Values estimated by a neural network for materials that may not exist.

* Ba2DyBiO6 (barium dysprosium bismuth oxide) (No. 225), (111) facet, from the bulk band edges: ML-r2SCAN meta-GGA (remark: 4f levels left out) ionization potential 4.18 eV
* lanthanum sesquiselenide (No. 70), (010) facet, from the bulk band edges: ML-HSE06 hybrid DFT ionization potential 5.63 eV
* Na2TiO3 (sodium titanium oxide) (No. 9), (010) facet, from the bulk band edges: ML-r2SCAN meta-GGA ionization potential 4.99 eV
* SrSnS3 (strontium tin sulfide) (No. 12), (001) facet, from the bulk band edges: ML-r²SCAN+rVV10 ionization potential 5.72 eV
* Gd6MoO12 (gadolinium molybdenum oxide) (No. 148), (0001) facet, from the bulk band edges: ML-r2SCAN meta-GGA ionization potential 5.98 eV
* MgZnHgSe3 (Cmc21), (131) surface, from the bulk band edges: ML-HSE06 hybrid DFT ionization potential 6.28 eV
* strontium tungstate (No. 2), (001) facet, from the bulk band edges: ML-r2SCAN meta-GGA ionization potential 7.43 eV
* Na2SrThSe4 (P2/m), (31-1) surface, from the bulk band edges: ML-r²SCAN+rVV10 ionization potential 5.12 eV
* Mg5As4P4 (No. 12), (010) facet, from the bulk band edges: ML-r2SCAN meta-GGA ionization potential 4.66 eV
* Sr3Li4CaBi4S12 (No. 11), (101) facet, from the bulk band edges: ML-HSE06 hybrid DFT ionization potential 5.41 eV
* FeWO4·H2O (No. 2), (1-10) facet, from the bulk band edges: ML-HSE06 hybrid DFT ionization potential 6.18 eV
* Na5CuP2 (sodium copper phosphide) (No. 194), (20-25) facet, from the bulk band edges: ML-r²SCAN+rVV10 ionization potential 2.41 eV